CsHS<sub>6</sub> (P-1)
functional: ML-r2SCAN+rVV10
K<sub>0</sub>: 13.2 GPa

Th<sub>3</sub>SnO<sub>8</sub> (I-42m), (Sn_Th + Th_Sn) defect complex, charge: 0
functional: ML-r2SCAN
energy cost of swapping two nearby atoms: 1.48 eV

MgHfO<sub>3</sub> (R3c), neutral point defect V<sub>O</sub>, O-rich
functional: ML-r2SCAN
E<sub>f</sub>: 7.25 eV

palladium (110)/1L molybdenum diselenide junction
functional: ML-r2SCAN+rVV10 with HSE06 band edges
remark: this method failed a lab check
Schottky barrier Φ<sub>n</sub>: 0.97 eV

YB2C (Pbam), neutral B vacancy, B-rich
functional: ML-r2SCAN
E<sub>f</sub>: 2.22 eV

MoGe3 (R-3m), (11-20) surface
functional: ML-PBEsol
surface formation energy: 1.35 J/m²

TlAgS<sub>2</sub> (I-4m2), (001)-oriented surface
functional: ML-r2SCAN
work function Φ: 4.97 eV

amorphous As70Y30 oxynitride with 10% N
functional: ML-r2SCAN
remark: a learned potential made the glass
energy of formation: -2.28 eV atom⁻¹

CoZrO3 (R-3)
functional: ML-r2SCAN
modulus of elasticity in shear: 58 GPa

PrSiBr (P-3m1)
functional: ML-rev-vdW-DF2
ΔE<sub>f</sub>: -1.29 eV atom⁻¹

tin (100)/1L bismuth oxyiodide junction
functional: ML-r2SCAN+rVV10 with HSE06 band edges
remark: this method failed a lab check
Schottky barrier Φ<sub>n</sub>: -0.34 eV

La<sub>8</sub>In (P-62m)
functional: ML-r2SCAN
estimated bandgap: 0.00 eV

Ac<sub>3</sub>Pb<sub>4</sub> (Cmcm)
functional: ML-r2SCAN
electrical resistivity at 300 K: 127 μΩ·cm

La<sub>3</sub>Y<sub>3</sub>Fe<sub>5</sub>Co<sub>4</sub>Pt<sub>4</sub> (Pmmm)
functional: ML-r2SCAN
estimated bandgap: 0.00 eV

SrAg<sub>5</sub> (0001) (P6/mmm) grown on aluminum nitride (11-20) (P6<sub>3</sub>mc), lattice match 2
functional: ML-r2SCAN+rVV10
remark: this method failed a lab check
ideal work of separation: 1.21 J/m²

Hf (P6<sub>3</sub>/mmc), dilute-limit Ti incorporation
functional: ML-r2SCAN
E<sub>sol</sub> relative to the pure solute element: 0.21 eV

indium phosphate (010) (Cmcm) on an AgLaOS (001) (P4/nmm) substrate, lattice match 3
functional: ML-r2SCAN+rVV10 with HSE06 band edges
E<sub>v</sub>(InPO<sub>4</sub>) - E<sub>v</sub>(AgLaOS): -3.54 eV

amorphous (GeO<sub>2</sub>)<sub>0.811</sub>(Al<sub>2</sub>O<sub>3</sub>)<sub>0.143</sub>(TiO<sub>2</sub>)<sub>0.046</sub>
functional: an ML model of a learned potential
ρ<sub>mass</sub>: 3.19 g/cc

GeS<sub>2</sub> (I-43d)
functional: ML-r2SCAN
estimated bandgap: 2.77 eV

Zn2Al2Se5 (P-3m1)
functional: ML-r2SCAN and r2SCAN+rVV10
optical dielectric constant: 6.17

KNpI<sub>6</sub> (P-31m)
functional: ML-r2SCAN+rVV10
m<sub>h</sub>: 2.75 m0

amorphous La0.8Y0.2O1.5 on InAs
functional: ML-r2SCAN with hybrid band edges
remark: a learned potential made the glass; this method failed a lab check
conduction band offset (La<sub>0.8</sub>Y<sub>0.2</sub>O<sub>1.5</sub> relative to InAs): 3.28 eV

Nb3Ru on amorphous Al2O3
functional: ML-r2SCAN
remark: a learned potential made the glass; this method failed a lab check
effective work function of the metal on the dielectric: 3.91 eV

Sr<sub>5</sub>Si<sub>2</sub>P<sub>6</sub> (Pbam), (010)-oriented surface, from the bulk band edges
functional: ML-HSE06
ionization energy: 2.08 eV

K<sub>4</sub>TiV<sub>12</sub>Sn<sub>7</sub>O<sub>48</sub> (P-1)
functional: ML-r2SCAN
optical dielectric constant: 3.38

Rb<sub>4</sub>Ba<sub>3</sub>MgH<sub>12</sub> (P4/m)
functional: ML-r2SCAN
optical dielectric constant: 3.25

amorphous (Ta<sub>2</sub>O<sub>5</sub>)<sub>0.379</sub>(ZrO<sub>2</sub>)<sub>0.621</sub>
functional: ML-r2SCAN+rVV10
remark: a learned potential made the glass
tensile modulus: 111 GPa

Ca<sub>5</sub>Ni<sub>4</sub>Mo<sub>4</sub>N<sub>5</sub> (P3m1), (11-20)-oriented surface
functional: ML-PBEsol
surface formation energy: 1.54 J/m²

C<sub>12</sub>H<sub>8</sub>CaN<sub>8</sub>S<sub>2</sub> (P-1), neutral point defect V<sub>C</sub>, C-rich
functional: ML-r2SCAN+rVV10
E<sub>f</sub>: 0.34 eV

NaNi<sub>2</sub>H<sub>3</sub>S<sub>2</sub>O<sub>10</sub> (C2/m), (001)-oriented surface, from the bulk band edges
functional: ML-HSE06
ionization energy: 7.90 eV

La<sub>3</sub>TaO<sub>7</sub> (001) (Cmcm) grown on germanium dioxide (100) (P4<sub>2</sub>/mnm)
functional: ML-r2SCAN+rVV10
remark: this method failed a lab check
ideal work of separation: 1.09 J/m²

MnZnSi2Ag4Te8 (I-42m), (100) surface
functional: ML-r2SCAN+rVV10
ionization energy: 5.27 eV